ML-r²SCAN predicts that cubic Y2AgGa in Fm-3m has an rms Fermi velocity ⟨v_F²⟩^(1/2) of 3.85 ×10⁵ m/s. ML-r²SCAN gives cubic In5Bi4Au15 in F-43m an rms Fermi velocity ⟨v_F²⟩^(1/2) of 5.73 ×10⁵ m/s. ML-r²SCAN gives hexagonal Hf4InAlO2 in P-6m2 an rms Fermi velocity ⟨v_F²⟩^(1/2) of 4.49 ×10⁵ m/s. ML-r²SCAN gives rhombohedral Ba2InSn3Au in R3m an rms Fermi velocity ⟨v_F²⟩^(1/2) of 4.61 ×10⁵ m/s. ML-r²SCAN gives rhombohedral Al3Zn2Ge2 in R-3m an rms Fermi velocity ⟨v_F²⟩^(1/2) of 11.6 ×10⁵ m/s. ML-r²SCAN predicts that trigonal Ti5Ta5Ge6 in P-3m1 has an rms Fermi velocity ⟨v_F²⟩^(1/2) of 2.34 ×10⁵ m/s. ML-r²SCAN gives orthorhombic Ir3Pd5 in Cmmm an rms Fermi velocity ⟨v_F²⟩^(1/2) of 3.36 ×10⁵ m/s. ML-r2SCAN+rVV10 gives monoclinic NiHf2Te6 in C2/m an rms Fermi velocity ⟨v_F²⟩^(1/2) of 4.06 ×10⁵ m/s. ML-r²SCAN gives tetragonal CoAg8Al4 in I4/mmm an rms Fermi velocity ⟨v_F²⟩^(1/2) of 7.60 ×10⁵ m/s. ML-r²SCAN gives MgPdSe3 in P21/m an rms Fermi velocity ⟨v_F²⟩^(1/2) of 3.17 ×10⁵ m/s. ML-r²SCAN gives cubic Ba2TmIrO6 in Fm-3m an rms Fermi velocity ⟨v_F²⟩^(1/2) of 2.40 ×10⁵ m/s. ML-r²SCAN predicts that cubic TiNbGa4 in F-43m has an rms Fermi velocity ⟨v_F²⟩^(1/2) of 4.78 ×10⁵ m/s.